Estimates, from a fitted model

For each compound: ML-estimated band gap [eV]; ML-estimated volume per atom [Å³]; ML-estimated hardness [gigapascals]; ML-estimated shear modulus [gigapascals]
La4Ge(SeO)4 | 1.6 21.2 4.67 36
KNaO | 3.4 17.13 1.45 20
Zn0.2Cu1.8O | 2.1 12.91 2.96 16
Hg0.02Mn0.98S | 3.1 20.0 1.91 23
SrBr0.7Cl0.3F [P4/nmm] | 7.0 21.0 1.05 24
KNd2HO3 | 4.1 15.86 4.74 41
Ba3Sr6Co2C8N18 | 2.7 15.35 4.65 30
SbAsSe2Br2 | 1.9 27.8 0.69 11
SbSF | 2.4 20.9 1.23 16
BaGdAgSe3 | 2.1 27.0 1.76 26
Ag3SbLi3 | 1.0 17.83 2.16 23
Li3GaP2 | 2.2 16.35 5.8 42
P0.2As0.8 | 0.36 21.7 2.54 24
Sr2Gd2GeSeO5 | 3.1 17.54 4.81 43
Ge0.05TeZn0.95 | 2.0 28.2 1.47 23
Yb2InBr9 | 3.1 32.6 0.96 8
SbS2 [C2/m] | 1.6 23.6 1.27 18
Cr0.25V0.75TaO3 | 0.24 11.11 12.7 90
Tl2InAlSe4 | 1.6 27.2 1.20 15
HCdBO3 | 4.4 10.37 4.24 30
Tl0.09Na2.91PSe4 | 2.5 25.1 0.99 8
AgGaSn0.95Si0.05Se4 | 1.6 26.1 2.48 17
SiF3.84Pb0.16 | 7.8 15.33 2.80 10
KB3As2S10 | 2.8 22.2 1.57 10
Cs4SnBr6 | 3.6 42.2 0.464 5.6
BaLa1.96Nd0.04Ti3O10 | 3.4 12.97 7.5 71
NaTlGeS4 | 2.5 25.2 1.10 10
Rb0.97Cs0.03Cu2I3 | 3.4 34.5 0.77 7.8
CaSc2Se4 | 1.8 23.8 2.93 31
NaNd2Ag3Te5 | 1.1 29.1 1.33 18
Cs3.96Rb0.04HgHSe4O0.5 | 1.8 35.1 0.82 6.8
NdGa3S6 | 2.7 21.5 4.18 27